Predictions of a model fitted to DFT for materials that may not exist (not simulated directly):

ML-r²SCAN predicts that HgGaInGeAs₄ (P222, #16) has a K_0 of 62 GPa.
ML-r2SCAN+rVV10 gives amorphous S87Mg13 oxide (remark: a learned potential made the glass) an elastic modulus (E) of 41.9 GPa.
ML-r²SCAN predicts that Mn solute in Cu at 450 K has a segregation free energy at grain boundaries (ΔF_seg) of -0.24 eV.
ML-r²SCAN predicts that Ba₃Ag₄B₂ (P31m, #157) has a shear modulus G of 12.1 GPa.
ML-r2SCAN+rVV10 predicts that Rb2TlN2F9 (P21) has an effective mass of electrons of 4.5 m0.
ML-r2SCAN+rVV10 with HSE06 band edges gives the ML PtSe₂/RuAl(110) interface (remark: this method failed a lab check) an E_c − E_F at the interface of 1.11 eV.
ML-r2SCAN with HSE06 band edges gives HfNi₂Si₂ on top of AlSb(001) (remark: this method failed a lab check) an E_c − E_F at the interface of 1.07 eV.
ML-r2SCAN+rVV10 gives a neutral Ga vacancy in La3Ga4Cu4 (Immm) (Ga-rich) a formation energy E_f of 1.62 eV.